{"formula": "CuPtTe₄", "sg": "P2/m, No. 10", "xc": "ML-r2SCAN+rVV10", "bulk modulus [GPa]": 53}
{"formula": "Y₃Fe₂NiIr₂", "sg": "I-42m, No. 121", "xc": "ML-r2SCAN", "bulk modulus [GPa]": 121}
{"formula": "CdGa₆Hg₂Se₉", "sg": "P6₃/m, No. 176", "xc": "ML-r2SCAN", "bulk modulus [GPa]": 27}
{"formula": "V₂Ir₅B₄", "sg": "Fmmm, No. 69", "xc": "ML-r2SCAN", "bulk modulus [GPa]": 287}
{"formula": "Nb₇Ge", "sg": "P2₁/m, No. 11", "xc": "ML-r2SCAN", "bulk modulus [GPa]": 177}
{"formula": "TmNiN", "sg": "F-43m, No. 216", "xc": "ML-r2SCAN", "bulk modulus [GPa]": 171}
{"formula": "MgInGa2", "sg": "P4/mmm", "xc": "ML-r2SCAN", "bulk modulus [GPa]": 54}
{"formula": "Be₄SiO₃N₂", "sg": "Cmc2₁, No. 36", "xc": "ML-r2SCAN", "bulk modulus [GPa]": 227}
{"formula": "ZrIrPtTi", "sg": "F-43m, No. 216", "xc": "ML-r2SCAN", "bulk modulus [GPa]": 197}
{"formula": "Hf₅Ta₁₅C₃N₁₆", "sg": "Cmcm, No. 63", "xc": "ML-r2SCAN", "bulk modulus [GPa]": 330}
{"formula": "Na₃Ag₂", "sg": "Cmcm, No. 63", "xc": "ML-r2SCAN+rVV10", "bulk modulus [GPa]": 22}
{"formula": "PrHgMg₂", "sg": "P4/mmm, No. 123", "xc": "ML-r2SCAN+rVV10", "bulk modulus [GPa]": 51}